Estimated by a model fitted to DFT

crystal & theory & remark & work of separation [J/m²] \\
\hline
CrSb(0001) on top of Cs2PtCl6(111) & ML-r2SCAN+rVV10 & this method failed a lab check: work of separation & 1.09 \\
Ti(0001) on top of InTaO4(110) & ML-r2SCAN+rVV10 & this method failed a lab check: work of separation & 3.47 \\
Pm-3m VTc(111) on F-43m ZnTe(111)A & ML-r2SCAN+rVV10 & this method failed a lab check: work of separation & 2.52 \\
W2B(101) on top of ScRh3(100) & ML-r2SCAN+rVV10 & - & 5.8 \\
PbSe(100) on top of Mg2Si(110) & ML-r2SCAN+rVV10 & - & 1.15 \\
SrPd5(10-10) on top of hexagonal ZnS(10-10) [4H polytype] & ML-r2SCAN+rVV10 & this method failed a lab check: work of separation & 1.49 \\
KF(100) on top of SrTiO3(110) & ML-r2SCAN+rVV10 & - & 0.39 \\
hexagonal C(0001) on top of MoP(10-11) & ML-r2SCAN+rVV10 & - & 0.59 \\
SrMg2N2(0001) on top of HfGeTe4(010) & ML-r2SCAN+rVV10 & - & 0.32 \\
K2HgO2(001) on top of Na2S(111) & ML-r2SCAN+rVV10 & - & 0.53 \\
Fd-3m Bi2Ru2O7(111) on P63mc InN(0001)B & ML-r2SCAN+rVV10 & this method failed a lab check: work of separation & 2.44 \\
LiCoO2(10-14) on top of Sc2Se3(001) & ML-r2SCAN+rVV10 & - & 0.77 \\
PbS(100) on top of La2O2S(0001) & ML-r2SCAN+rVV10 & - & 0.5 \\
Cu6Sn5(001) on top of SrPd2(100) & ML-r2SCAN+rVV10 & - & 2.3 \\
Ag2F(10-10) on top of LaPd3(100) & ML-r2SCAN+rVV10 & - & 2.67 \\
DyH2(111) on top of PtSn2(110) & ML-r2SCAN+rVV10 & - & 1.63 \\